Approximate values from a learned model for materials that may not exist

crystalline IrNb on amorphous HfSiO4 with 4.5 O/nm² between them
functional: ML-DFT (r2SCAN)
remark: a learned potential made the glass
unrelaxed work of separation: 2.29 J/m²

In4ScN5 (P21)
functional: ML-DFT (r2SCAN)
electronic contribution to the dielectric constant from r2SCAN: 7.28

LaSe2 (P21/c), chlorine substituting for selenium (ClSe), growth conditions most conducive to defect formation
functional: ML-r²SCAN+rVV10 with HSE06 band edges
remark: further charges may be stable
formation energy ΔEf with the Fermi level at the center of the bandgap: 0.65 eV

Fe(100) on top of CsHgF3(100)
functional: ML-r²SCAN+rVV10 with HSE06 band edges
remark: this method failed a lab check
Schottky barrier height for electrons: -0.07 eV

60.1SiO2·22.4Y2O3·17.5Al2O3 glass
functional: ML-r²SCAN+rVV10
remark: a learned potential made the glass
formation energy per atom (E_form): -3.33 eV per atom

Bi3PS4 (Pmn21), bismuth vacancy hopping, ion charge: 1, path: the easiest
functional: ML-r²SCAN on a learned potential's paths
Em: 0.81 eV

71.7ZnO·8.7Ga2O3·14.1WO3·5.4SiO2 glass
functional: ML-r²SCAN+rVV10
remark: a learned potential made the glass
dens.: 5.65 g/cm³

TaNi2 on BP(110)
functional: ML-DFT (r2SCAN)
interfacial energy per unit area (γ_int): 1.56 J/m²

Ta4NbC5 (P-3m1), (0001) surface
functional: ML-DFT (r2SCAN)
work function φ: 3.66 eV

Ni2FeO4(100) surface (Fd-3m)
functional: ML-RPBE
ΔE_H (RPBE): -1.11 eV

Sr2Li7Mg8In7Pd14 (Cm)
functional: ML-DFT (r2SCAN)
shear modulus of elasticity: 25.7 GPa

Re3Rh/a-ZrO2 stack
functional: ML-DFT (r2SCAN)
remark: a learned potential made the glass; this method failed a lab check
effective metal work function: 4.37 eV